Estimates, from a fitted model

# ML-estimated volume per atom [Å³ per atom]
Dy3Zn7N2 is 16.1
GaH₄Al₄I₃N₂ is 21
LiZrS2 is 17.4
AgTl₃S₂ is 26
MoFeF₆ is 13.7
GaGe2HO6 is 11.1
Pd₂ErNaO₄ (#129) is 12.4
MnPF₆ is 14.1
LiH₆C₆ClO₄ is 10.5
KScS6Te2 is 26
Al₂Si is 18.1
MnGeC₅Cl₃O₅ (#14) is 20
Al₂Nd₂CaSi₇ is 20
SbBiO₃ is 16.4
TmZnCsS₃ is 26
CsCd(BS2)3 is 24
AlNaP₂Te₆ is 30
Nb₃Se₉.₄S₀.₆Cl₃ is 25
C₂H₅O₆P₂RbZn is 11.9
KGa₃H₃ (#225) is 17.0
Ge₆Sc₅Pd₄ is 17.4
Na2KMg2H5C4O14 is 10.3
La₀.₂₅Ca₀.₇₅MnO₃ (#62) is 10.8
Ru₃O₄ (#176) is 10.5